| Crystal | Space group | Method | E$_{form}$ (SOC) [eV/atom] |
|---|---|---|---|
| ErAuSn | F-43m | ML-r²SCAN | -1.0 |